Formula	Symmetry	Method	Result
HfRh3 in contact with H-terminated diamond(001)	-	ML-r²SCAN	interface energy 2.19 J/m²
Y3Si5 on β-Ga2O3(100)	-	ML-r²SCAN	interface energy -3.39 J/m²
cubic WPtV2	Fm-3m	ML-r²SCAN	predicted band gap 0.00 eV
amorphous Si-Al-La-O (cation ratio Si:Al:La = 78:16:6)	-	an ML model of a learned potential	density 2.50 g/cm³